Surrogate-model predictions

Q: What does ML-predicted DFT-HSE06 give for Mn on Ga's site next to interstitial vanadium (V, which isn't a vacancy) in wurtzite GaN (P63mc)?
A: The binding energy Eb for (Mn_Ga-vanadiumᵢ)¹⁺ from Mn_Ga¹⁻ + vanadiumᵢ²⁺ (positive if bound) is 1.88 eV.

Q: What does ML-HSE06 give for an extra C atom between lattice sites immediately neighbouring Re substituting for Ga in β-Ga2O3?
A: The pair binding energy at total charge +4 is -1.56 eV.